{"compound": "triclinic MnV(As2O7)2", "space_group": "P1", "method": "ML-r²SCAN+U and HSE06", "infrared intensity sum [km/mol]": 22221}
{"compound": "orthorhombic K3Mn2BiO8", "space_group": "Pna21", "method": "ML-PBEsol+U", "infrared intensity sum [km/mol]": 8986}
{"compound": "triclinic InVMoO7", "space_group": "P-1", "method": "ML-r²SCAN+U and HSE06", "infrared intensity sum [km/mol]": 9866}
{"compound": "LaBiO3", "space_group": "C2/c", "method": "ML-r²SCAN", "infrared intensity sum [km/mol]": 4100}
{"compound": "monoclinic Pd(SO4)2", "space_group": "C2/m", "method": "ML-r²SCAN+rVV10 and r²SCAN", "infrared intensity sum [km/mol]": 8886}
{"compound": "tetragonal BaSrZn8O10", "space_group": "I-4m2", "method": "ML-r²SCAN", "infrared intensity sum [km/mol]": 10661}
{"compound": "TlAsS2O8", "space_group": "R-3", "method": "ML-r²SCAN", "infrared intensity sum [km/mol]": 10326}
{"compound": "trigonal LaAlO2(CN2)", "space_group": "P3m1", "method": "ML-r²SCAN", "infrared intensity sum [km/mol]": 8501}
{"compound": "monoclinic ScYIn2Se4", "space_group": "P2/m", "method": "ML-r²SCAN+rVV10 and r²SCAN", "infrared intensity sum [km/mol]": 3172}
{"compound": "KCuTlF6", "space_group": "C2/c", "method": "ML-r²SCAN and HSE06", "infrared intensity sum [km/mol]": 1610}
{"compound": "tetragonal Na3B(CO3)3", "space_group": "I4/mmm", "method": "ML-r²SCAN and HSE06", "infrared intensity sum [km/mol]": 9362}
{"compound": "cubic Cs4PaU3S12", "space_group": "Im-3m", "method": "ML-r²SCAN+rVV10 and HSE06", "infrared intensity sum [km/mol]": 13357}
{"compound": "CaDy2Ge2PdWO13", "space_group": "R3c", "method": "ML-r²SCAN", "infrared intensity sum [km/mol]": 19580}
{"compound": "Li5NbO4", "space_group": "Pnma", "method": "ML-r²SCAN+rVV10 and r²SCAN", "infrared intensity sum [km/mol]": 6254}
{"compound": "tetragonal Al16ZnCd7Te32", "space_group": "P-42m", "method": "ML-r²SCAN+rVV10 and r²SCAN", "infrared intensity sum [km/mol]": 4935}
{"compound": "orthorhombic CsCAs7", "space_group": "P212121", "method": "ML-r²SCAN", "infrared intensity sum [km/mol]": 575}
{"compound": "orthorhombic Ca7La3Ag3WS16", "space_group": "Pnn2", "method": "ML-r²SCAN+rVV10 and r²SCAN", "infrared intensity sum [km/mol]": 12782}
{"compound": "trigonal RbHfIO6", "space_group": "P312", "method": "ML-r²SCAN", "infrared intensity sum [km/mol]": 5242}
{"compound": "triclinic K4SiO4", "space_group": "P-1", "method": "ML-r²SCAN", "infrared intensity sum [km/mol]": 3556}
{"compound": "Pb2S3", "space_group": "Cmcm", "method": "ML-r²SCAN+rVV10 and r²SCAN", "infrared intensity sum [km/mol]": 2327}
{"compound": "monoclinic Pt(SO4)2", "space_group": "C2/m", "method": "ML-r²SCAN+rVV10 and r²SCAN", "infrared intensity sum [km/mol]": 7922}
{"compound": "tetragonal HgGa2Se4", "space_group": "I-4", "method": "ML-r²SCAN+rVV10 and r²SCAN", "infrared intensity sum [km/mol]": 1376}
{"compound": "monoclinic Ca3CoTi2O9", "space_group": "C2/m", "method": "ML-r²SCAN+U and HSE06", "infrared intensity sum [km/mol]": 30967}
{"compound": "rhombohedral RbZnF3", "space_group": "R3c", "method": "ML-r²SCAN", "infrared intensity sum [km/mol]": 962}
{"compound": "orthorhombic CsRbTiMo3O12", "space_group": "Pmm2", "method": "ML-r²SCAN and HSE06", "infrared intensity sum [km/mol]": 20144}
{"compound": "In4Pt3O12", "space_group": "P1", "method": "ML-r²SCAN", "infrared intensity sum [km/mol]": 11259}
{"compound": "tetragonal RbAgMoS4", "space_group": "I-4", "method": "ML-r²SCAN+rVV10 and HSE06", "infrared intensity sum [km/mol]": 1254}
{"compound": "monoclinic Ca2YNbO6", "space_group": "P21/c", "method": "ML-r²SCAN", "infrared intensity sum [km/mol]": 12676}
{"compound": "monoclinic ZnSnAsP", "space_group": "P21", "method": "ML-r²SCAN+rVV10 and r²SCAN", "infrared intensity sum [km/mol]": 898}
{"compound": "tetragonal K3Al4Cd2Br19", "space_group": "I41/amd", "method": "ML-r²SCAN+rVV10 and r²SCAN", "infrared intensity sum [km/mol]": 2961}
{"compound": "monoclinic RbLi2ScN2", "space_group": "C2/m", "method": "ML-r²SCAN", "infrared intensity sum [km/mol]": 4672}